Source of all values: a machine-learned model estimating the named method's output, not calculations or measurements. Some random noise has been added.

Surrogate HSE06 puts the defect-pair binding energy for Y substituting for Ge in the first coordination shell of one H atom in an interstitial position in SiGe, ordered as zinc blende (the real alloy is random) (remark: all defects neutral) at about 2.7 eV.
The surrogate HSE06 functional places the pair binding strength (energy by which the neutral pair lies below its separate neutral constituents) for substitutional Nb on the Ge site and the Cr-on-Si substitution side by side in SiGe, ordered as zinc blende (the real alloy is random) at about 2.0 eV.
With surrogate HSE06, the association energy (energy released on pairing, with all species neutral) for the Zr_i defect next to interstitial Na in germanium is 1.12 eV.
In surrogate HSE06, the interstitial trapping energy (energy before capture minus energy after, neutral charge states throughout) associated with an extra Mo atom between lattice sites attached to the Zn4V cluster in germanium is 2.3 eV.
The surrogate HSE06 result for the pairing energy (isolated neutral defects minus neutral pair, positive if bound) of the nearest-neighbour configuration of Al occupying one Si site and substitutional Sc on the Ge site in SiGe (F-43m) is 0.6 eV.
With the surrogate HSE06 functional, the pairwise binding energy for the Al-on-Ge substitution and Cd on the Si sublattice in adjacent positions in the SiGe lattice (remark: all defects neutral) works out to 0.2 eV.
Surrogate HSE06 puts the pairing energy (isolated neutral defects minus neutral pair, positive if bound) for the 1NN complex of the Sc_Si substitutional defect with an extra Pt atom between lattice sites in silicon at about 3.3 eV.
Applied to one Hf atom in an interstitial position adjacent to a single Be atom replacing Si in SiGe (remark: all defects neutral), surrogate HSE06 gives the binding energy as 2.4 eV.
The surrogate HSE06 total binding energy (neutral cluster relative to all its separate neutral parts, positive if bound) for a vacant site bordered by three Ge and one B in substitutional positions in silicon is 2.3 eV.
